Machine-learning estimates, not calculations

{"formula": "orthorhombic dicobalt silicide (100) covered by cubic ErMg(110)", "xc": "ML-predicted r2SCAN+rVV10", "work of separation [J/m^2]": 3.88}
{"formula": "hexagonal zinc oxide (10-10) covered by tetragonal tin(110)", "xc": "ML-predicted r2SCAN+rVV10", "remark": "this method failed a lab check: work of separation", "work of separation [J/m^2]": 1.01}
{"formula": "P4/mmm NbRu(110) on I41/amd Sn(110)", "xc": "ML-predicted r2SCAN+rVV10", "work of separation [J/m^2]": 2.99}
{"formula": "hexagonal tantalum disilicide (10-10) covered by hexagonal ruthenium(10-11)", "xc": "ML-predicted r2SCAN+rVV10", "work of separation [J/m^2]": 4.77}
{"formula": "tetragonal copper aluminum diselenide (110) covered by tetragonal zinc silicon arsenide (110)", "xc": "ML-predicted r2SCAN+rVV10", "work of separation [J/m^2]": 1.39}
{"formula": "P4/mbm Nb3B2(100) on Pnma TcP3(100)", "xc": "ML-predicted r2SCAN+rVV10", "remark": "this method failed a lab check: work of separation", "work of separation [J/m^2]": 3.27}
{"formula": "sodium oxide (111) (antifluorite structure)/beryllium(0001) interface", "xc": "ML-predicted r2SCAN+rVV10", "remark": "this method failed a lab check: a work of adhesion's change between two substrates", "work of separation [J/m^2]": 0.6}
{"formula": "orthorhombic magnesium heptaboride (010) covered by cubic iron(II,III) oxide (110)", "xc": "ML-predicted r2SCAN+rVV10", "remark": "this method failed a lab check: work of separation", "work of separation [J/m^2]": 2.45}
{"formula": "Pm-3m MgAg(100) on P21/c Ba3P14(010)", "xc": "ML-predicted r2SCAN+rVV10", "remark": "this method failed a lab check: work of separation", "work of separation [J/m^2]": 0.72}
{"formula": "Zr-terminated zirconium diboride (0001) (aluminium diboride structure)/rhodium(111) interface", "xc": "ML-predicted r2SCAN+rVV10", "remark": "this method has passed no lab check, and failed one on pairs that react", "work of separation [J/m^2]": 5.75}
{"formula": "orthorhombic yttrium fluoride (010) covered by cubic Cu₃Au(100)", "xc": "ML-predicted r2SCAN+rVV10", "remark": "this method failed a lab check: work of separation", "work of separation [J/m^2]": 0.44}
{"formula": "cubic LaRh₂(100) covered by cubic cesium(100)", "xc": "ML-predicted r2SCAN+rVV10", "work of separation [J/m^2]": 0.96}
{"formula": "Sr-terminated strontium stannate (010) (orthorhombic perovskite structure)/lead(111) interface", "xc": "ML-predicted r2SCAN+rVV10", "remark": "this method failed a lab check: a work of adhesion's change between two substrates", "work of separation [J/m^2]": 0.65}
{"formula": "trigonal hafnium ditelluride (0001) covered by orthorhombic yttrium monosilicide (010)", "xc": "ML-predicted r2SCAN+rVV10", "work of separation [J/m^2]": 1.21}
{"formula": "P4/mmm NbIr(101) on I41/amd CaCrO4(100)", "xc": "ML-predicted r2SCAN+rVV10", "remark": "this method failed a lab check: work of separation", "work of separation [J/m^2]": 2.11}
{"formula": "Pm-3m PbTiO3(100) on R-3 La4Ti3O12(10-14)", "xc": "ML-predicted r2SCAN+rVV10", "work of separation [J/m^2]": 1.57}
{"formula": "rhombohedral bismuth selenide (0001) covered by orthorhombic Ag₂BaSnS₄(010)", "xc": "ML-predicted r2SCAN+rVV10", "work of separation [J/m^2]": 0.25}
{"formula": "cubic gold(110) covered by tetragonal Hf₃Ge₂(100)", "xc": "ML-predicted r2SCAN+rVV10", "work of separation [J/m^2]": 3.69}
{"formula": "R-3m Sb(0001) on P-421m BaSe3(100)", "xc": "ML-predicted r2SCAN+rVV10", "remark": "this method failed a lab check: work of separation", "work of separation [J/m^2]": 0.44}
{"formula": "orthorhombic dysprosium chloride (001) covered by cubic barium oxide (100)", "xc": "ML-predicted r2SCAN+rVV10", "work of separation [J/m^2]": 0.35}
{"formula": "rhombohedral antimony telluride (0001) covered by rhombohedral Ba₃As₂O₈(0001)", "xc": "ML-predicted r2SCAN+rVV10", "work of separation [J/m^2]": 0.25}
{"formula": "rhombohedral NaScO₂(10-14) covered by cubic gold(100)", "xc": "ML-predicted r2SCAN+rVV10", "remark": "this method failed a lab check: work of separation", "work of separation [J/m^2]": 0.74}
{"formula": "Pm-3m YMg(100) on P213 PdGa(100)", "xc": "ML-predicted r2SCAN+rVV10", "work of separation [J/m^2]": 2.77}
{"formula": "zirconium monosilicide (210) (FeB structure)/zirconium(0001) interface", "xc": "ML-predicted r2SCAN+rVV10", "remark": "this method has passed no lab check, and failed one on pairs that react", "work of separation [J/m^2]": 3.59}